# ML estimates for materials that may not exist (not calculations)

| Crystal | Space group | Case | Method | Remark | Result |
|---|---|---|---|---|---|
| KHoP4O12 | C2/c | (11-2) surface, from the bulk band edges | ML-HSE06 | 4f levels left out | VBM depth below vacuum 9.37 eV |
| BaMg2Sb2 (0001) [P-3m1]/Bi2Te2Se (0001) [R-3m] heterojunction | - | - | ML-r2SCAN+rVV10 with HSE06 band edges | - | valence-band offset (film minus the substrate) 1.05 eV |
| Zn2BeGeAs2Te2 | P-4m2, No. 115 | temperature: 300 | ML-r²SCAN | - | isotropic average of the lattice thermal conductivity tensor at 300 K without isotopic disorder (phonon Boltzmann equation, r2SCAN meta-GGA) 24.1 W m⁻¹ K⁻¹ |
| Ag2Nd2Rb3I2Cl9 | P-42_1m, No. 113 | - | ML-r2SCAN+rVV10 | - | compression modulus 22.8 GPa |
| ScAl3 on top of AlN (000-1) | - | - | ML-r2SCAN with HSE06 band edges | this method failed a lab check | electron Schottky barrier 1.94 eV |
| VN (100) [Fm-3m] deposited on ZnGa2O4 (100) [Fd-3m] | - | - | ML-r2SCAN+rVV10 | this method failed a lab check | separation work 1.90 J m⁻² |
| PbZrO3 | I4/m, No. 87 | (121) facet | ML-r²SCAN | - | VBM depth below vacuum 5.61 eV |
| Y6Si3Ni2Pd | Pc, No. 7 | - | ML-r²SCAN | - | compression modulus 83 GPa |
| TaAgTe3 | P6_3/mmc, No. 194 | - | ML-HSE06 | - | estimated E_g 0.00 eV |
| Zr | P6/mmm, No. 191 | dilute Sb solute | ML-r²SCAN | - | ΔH_sol (elemental solute reference) -1.50 eV |
| Nb2AlN3 | P6_3/mmc, No. 194 | (11-24) facet | ML-vdW-DF-cx | - | WF 3.89 eV |
| amorphous Cu0.39Fe0.24Si0.37 alloy | - | - | ML-r²SCAN | a learned potential made the glass | ΔE_form 0.04 eV per atom |
| In3TlTe5 | R32, No. 155 | - | ML-HSE06 | - | estimated E_g 1.67 eV |
| Zn3As2O8 | P2_1/c, No. 14 | at 300 K | ML-r²SCAN | - | isotopically pure lattice thermal conductivity 1.40 W m⁻¹ K⁻¹ |
| NaC6 | P6/mmm, No. 191 | - | ML-r2SCAN+rVV10 | - | compression modulus 127 GPa |
| TbLaSe2F2 | P4mm, No. 99 | - | ML-r²SCAN | - | effective mass of a hole (m*_h) 0.70 m₀ |
| Rh8YP2 | C2/m, No. 12 | - | ML-r²SCAN | - | plasma energy 3.19 eV |
| ordered Cs0.5Rb0.5S | Im-3m, No. 229 | - | ML-HSE06 | - | estimated E_g 2.72 eV |
| film of Sc (0001) on CaF2 (111) | - | - | ML-r2SCAN+rVV10 | this method failed a lab check | ideal work of separation (W_sep) 0.74 J m⁻² |
| RuTaZrY | P4/mmm, No. 123 | - | ML-r²SCAN | - | plasma energy 4.30 eV |
| a-Ga0.12Si0.12Te0.4Se0.36 | - | - | ML-HSE06 | a learned potential made the glass | estimated band gap excluding tail states 1.67 eV |
| amorphous Y0.9La0.1O0.91N0.39 on GaN | - | - | ML-r2SCAN with hybrid band edges | a learned potential made the glass; this method failed a lab check | electron injection barrier 0.76 eV |
| amorphous As70Ta20Al10 oxide | - | - | ML-r²SCAN | a learned potential made the glass | estimated bandgap with tail states 3.47 eV |
| a-Sr0.61Ti0.39O1.39 | - | - | ML-r2SCAN+rVV10 | a learned potential made the glass | ΔE_form -3.32 eV per atom |